Machine-learning estimates, not calculations

P4/mmm CoPt(001) on I4/mmm Gd2BiO2(001) by ML-estimated r2SCAN+rVV10 → interfacial work of separation 3.74 J m-2
RhSi(110) covered by Ti(0001) by ML-estimated r2SCAN+rVV10 (remark: this method has passed no lab check, and failed one on pairs that react) → interfacial work of separation 4.28 J m-2
P4/mmm PdHg(101) on I4/mcm CsN3(100) by ML-estimated r2SCAN+rVV10 (remark: this method failed a lab check: work of separation) → interfacial work of separation 0.48 J m-2
ZrS2(0001) on LaVO4(010) by ML-estimated r2SCAN+rVV10 → interfacial work of separation 0.27 J m-2
In(001) on MgF2(100) by ML-estimated r2SCAN+rVV10 (remark: this method failed a lab check: work of separation) → interfacial work of separation 0.23 J m-2
Pt2B(0001) on Pb(100) by ML-estimated r2SCAN+rVV10 → interfacial work of separation 2.46 J m-2
KBr(100) on rhombohedral CuAlO2(11-20) by ML-estimated r2SCAN+rVV10 → interfacial work of separation 0.63 J m-2
TaP(001) on As(0001) by ML-estimated r2SCAN+rVV10 → interfacial work of separation 2.92 J m-2
Cmcm ScSi(111) on P63/mmc Hf3Al3C5(0001) by ML-estimated r2SCAN+rVV10 → interfacial work of separation 2.23 J m-2
Pm-3m ScRh3(110) on P6/mmm ScB2(10-11) by ML-estimated r2SCAN+rVV10 → interfacial work of separation 4.13 J m-2
Ti5Al2C3(0001) on TlErS2(0001) by ML-estimated r2SCAN+rVV10 (remark: this method failed a lab check: work of separation) → interfacial work of separation 1.53 J m-2
Ir2Si(100) on CuTe(001) by ML-estimated r2SCAN+rVV10 → interfacial work of separation 1.69 J m-2